{"compound": "monolayer antimonene on VTe2", "method": "ML-r2SCAN+rVV10 with HSE06 band edges", "remark": "this method failed a lab check", "Schottky barrier height for electrons [eV]": 1.2}
{"compound": "NbC(100)/1L MoSi2N4 contact", "method": "ML-r2SCAN+rVV10 with HSE06 band edges", "remark": "this method failed a lab check", "Schottky barrier height for electrons [eV]": 0.0}
{"compound": "Y(10-10)/1L BiOBr contact", "method": "ML-r2SCAN+rVV10 with HSE06 band edges", "remark": "this method failed a lab check", "Schottky barrier height for electrons [eV]": -0.6}
{"compound": "monolayer BiOCl on Au(110)", "method": "ML-r2SCAN+rVV10 with HSE06 band edges", "remark": "this method failed a lab check", "Schottky barrier height for electrons [eV]": -0.1}
{"compound": "Nb2CS2/1L antimonene contact", "method": "ML-r2SCAN+rVV10 with HSE06 band edges", "remark": "this method failed a lab check", "Schottky barrier height for electrons [eV]": 1.6}
{"compound": "Cd(0001)/1L GeSe contact", "method": "ML-r2SCAN+rVV10 with HSE06 band edges", "remark": "this method failed a lab check", "Schottky barrier height for electrons [eV]": 0.7}
{"compound": "Ni(100)/1L antimonene contact", "method": "ML-r2SCAN+rVV10 with HSE06 band edges", "remark": "this method failed a lab check", "Schottky barrier height for electrons [eV]": 0.9}
{"compound": "Fe(110)/1L MoSSe (Se side down) contact", "method": "ML-r2SCAN+rVV10 with HSE06 band edges", "remark": "this method failed a lab check", "Schottky barrier height for electrons [eV]": 0.9}
{"compound": "Hf(0001)/1L PtSe2 contact", "method": "ML-r2SCAN+rVV10 with HSE06 band edges", "remark": "this method failed a lab check", "Schottky barrier height for electrons [eV]": 1.3}
{"compound": "monolayer WSe2 on Ru(10-10)", "method": "ML-r2SCAN+rVV10 with HSE06 band edges", "remark": "this method failed a lab check", "Schottky barrier height for electrons [eV]": 0.9}
{"compound": "Ru(10-10)/1L GaS contact", "method": "ML-r2SCAN+rVV10 with HSE06 band edges", "remark": "this method failed a lab check", "Schottky barrier height for electrons [eV]": 0.9}
{"compound": "NiSi2(110)/1L WSSe (Se side down) contact", "method": "ML-r2SCAN+rVV10 with HSE06 band edges", "remark": "this method failed a lab check", "Schottky barrier height for electrons [eV]": 1.5}
{"compound": "monolayer MoSi2N4 on NbN(100)", "method": "ML-r2SCAN+rVV10 with HSE06 band edges", "remark": "this method failed a lab check", "Schottky barrier height for electrons [eV]": -0.2}
{"compound": "Mo(111)/1L TiS3 contact", "method": "ML-r2SCAN+rVV10 with HSE06 band edges", "remark": "this method failed a lab check", "Schottky barrier height for electrons [eV]": 0.0}
{"compound": "TaN(110)/1L MoSSe (S side down) contact", "method": "ML-r2SCAN+rVV10 with HSE06 band edges", "remark": "this method failed a lab check", "Schottky barrier height for electrons [eV]": 0.5}
{"compound": "monolayer MoS2 on TiS2", "method": "ML-r2SCAN+rVV10 with HSE06 band edges", "remark": "this method failed a lab check", "Schottky barrier height for electrons [eV]": 1.6}
{"compound": "RuAl(110)/1L WS2 contact", "method": "ML-r2SCAN+rVV10 with HSE06 band edges", "remark": "this method failed a lab check", "Schottky barrier height for electrons [eV]": 0.8}
{"compound": "Zn(10-10)/1L GeSe contact", "method": "ML-r2SCAN+rVV10 with HSE06 band edges", "remark": "this method failed a lab check", "Schottky barrier height for electrons [eV]": 0.9}
{"compound": "monolayer InSe on 1T-TaSe2", "method": "ML-r2SCAN+rVV10 with HSE06 band edges", "remark": "this method failed a lab check", "Schottky barrier height for electrons [eV]": 0.8}
{"compound": "1T-TaSe2/1L GaTe contact", "method": "ML-r2SCAN+rVV10 with HSE06 band edges", "remark": "this method failed a lab check", "Schottky barrier height for electrons [eV]": 1.3}
{"compound": "ZrC(100)/1L MoS2 contact", "method": "ML-r2SCAN+rVV10 with HSE06 band edges", "remark": "this method failed a lab check", "Schottky barrier height for electrons [eV]": 0.2}
{"compound": "monolayer GeSe on Zn(0001)", "method": "ML-r2SCAN+rVV10 with HSE06 band edges", "remark": "this method failed a lab check", "Schottky barrier height for electrons [eV]": 0.8}
{"compound": "NbS2/1L SnO contact", "method": "ML-r2SCAN+rVV10 with HSE06 band edges", "remark": "this method failed a lab check", "Schottky barrier height for electrons [eV]": 3.2}
{"compound": "AuIn2(111)/1L ZrNCl contact", "method": "ML-r2SCAN+rVV10 with HSE06 band edges", "remark": "this method failed a lab check", "Schottky barrier height for electrons [eV]": 0.2}
{"compound": "Ag(110)/1L SnSe2 contact", "method": "ML-r2SCAN+rVV10 with HSE06 band edges", "remark": "this method failed a lab check", "Schottky barrier height for electrons [eV]": 0.0}
{"compound": "Re(10-10)/1L WSi2N4 contact", "method": "ML-r2SCAN+rVV10 with HSE06 band edges", "remark": "this method failed a lab check", "Schottky barrier height for electrons [eV]": 0.8}
{"compound": "monolayer WSi2N4 on VTe2", "method": "ML-r2SCAN+rVV10 with HSE06 band edges", "remark": "this method failed a lab check", "Schottky barrier height for electrons [eV]": 1.8}
{"compound": "Td-MoTe2/1L α-In2Se3 (tetrahedral In down) contact", "method": "ML-r2SCAN+rVV10 with HSE06 band edges", "remark": "this method failed a lab check", "Schottky barrier height for electrons [eV]": 0.8}
{"compound": "PtTe2/1L PdSe2 contact", "method": "ML-r2SCAN+rVV10 with HSE06 band edges", "remark": "this method failed a lab check", "Schottky barrier height for electrons [eV]": 0.8}
{"compound": "Mo(110)/1L PtS2 contact", "method": "ML-r2SCAN+rVV10 with HSE06 band edges", "remark": "this method failed a lab check", "Schottky barrier height for electrons [eV]": 1.3}
{"compound": "NbN(100)/1L PdSe2 contact", "method": "ML-r2SCAN+rVV10 with HSE06 band edges", "remark": "this method failed a lab check", "Schottky barrier height for electrons [eV]": 0.9}
{"compound": "Rh(110)/1L ZrS2 contact", "method": "ML-r2SCAN+rVV10 with HSE06 band edges", "remark": "this method failed a lab check", "Schottky barrier height for electrons [eV]": 0.7}